# Machine-learning estimates for possibly hypothetical materials

ML-r²SCAN+rVV10 run on Ag2NiSiSeS3 (Cm) finished: vibrational free energy (600 K) = -157 meV/atom
ML-r²SCAN run on ZrPd2Pt8 (C2/m) finished: permittivity at 633 nm (ε2) = 27.6
ML-r²SCAN run on orthorhombic La2AgRhS5 (Cmc2_1) finished: highest polar longitudinal frequency = 354 cm-1
ML-r²SCAN run on orthorhombic Na4BaCl6 (Cmcm) finished: r2SCAN gap without the coupling = 5.60 eV
ML-r²SCAN run on monoclinic YCuCo11 (C2/m) finished: wavelength (dip in reflectance) = 488 nm
ML-r²SCAN run on rhombohedral Cr3Co2Sb3Rh8 (R3m) finished: reflectance (550 nm) = 56.0 %
ML-r²SCAN+rVV10 run on orthorhombic Ba2AlTiTe5 (Cmc2_1) finished: minimum lattice thermal conductivity = 0.370 W/(m K)
ML-r²SCAN+rVV10 run on tetragonal SrSn3Te4 (I4/mmm) finished: formation energy with spin-orbit coupling = -0.66 eV/atom
ML-HSE06 + spin-orbit coupling run on CdS1−xTex (x = 0.125)/InxAl1−xP (x = 0.75) interface, strained to In0.75Al0.25As (001) finished: estimated second layer's gap = 1.59 eV
ML-r²SCAN+rVV10 with HSE06 band edges run on Cu2CdSiSe4 (010)/silicon triboride (010) heterointerface finished: conduction offset (film less substrate) = -0.26 eV
ML-r²SCAN run on hexagonal La6LuGa2 (P-62m) finished: daylight through a 10 nm film = 19.5 %
ML-r²SCAN run on La3MgS4 (R-3m) finished: lowest plasma frequency = 1.66 eV